Crystal  Space group  Theory  Mean electron mass [electron masses]
KSn(PO4)2  P-1, No. 2  ML-r²SCAN  6.2
C19H20ClYO3  P1, No. 1  ML-r2SCAN+rVV10  7.8
MgTePbSe2O4  P321, No. 150  ML-r²SCAN  0.65
CsSbO3  Cm, No. 8  ML-r²SCAN  0.48
C16H16B2O  P-1, No. 2  ML-r2SCAN+rVV10  6.2
SmAl16Tl2Ag14S34  C2/m, No. 12  ML-r²SCAN  2.32
Rb4Mg3Cl10  I4/mmm, No. 139  ML-r2SCAN+rVV10  0.45
BeCl2  Pnma, No. 62  ML-r2SCAN+rVV10  0.60
BaPtF6  P1, No. 1  ML-r²SCAN  4.4
CuP4Se4I  Cmce, No. 64  ML-r2SCAN+rVV10  1.67
CsMgCl3  P63/mmc, No. 194  ML-r2SCAN+rVV10  0.39
NiWSiO6  P1, No. 1  ML-r2SCAN+U  4.2